AuPd8Ga32Zr3 (P4mm) | ML-DFT-r2SCAN | bulk resistivity × electron mean free path 20.9 ×10⁻¹⁶ Ω m²
BaPd3Ni2 (Cmmm) | ML-DFT-r2SCAN | bulk resistivity × electron mean free path 18.4 ×10⁻¹⁶ Ω m²
Cu5Y4Ca (P4/mmm) | ML-DFT-r2SCAN | bulk resistivity × electron mean free path 13.5 ×10⁻¹⁶ Ω m²
WV4Ta (F-43m) | ML-DFT-r2SCAN | bulk resistivity × electron mean free path 20.1 ×10⁻¹⁶ Ω m²
Y7CoGeAu7 (I-4) | ML-DFT-r2SCAN | bulk resistivity × electron mean free path 29.3 ×10⁻¹⁶ Ω m²
Zn3Rh2Sr2 (C2/m) | ML-DFT-r2SCAN | bulk resistivity × electron mean free path 19.1 ×10⁻¹⁶ Ω m²
InNb5 (Cmmm) | ML-DFT-r2SCAN | bulk resistivity × electron mean free path 11.3 ×10⁻¹⁶ Ω m²
Au3CuTa8 (Pmmm) | ML-DFT-r2SCAN | bulk resistivity × electron mean free path 12.5 ×10⁻¹⁶ Ω m²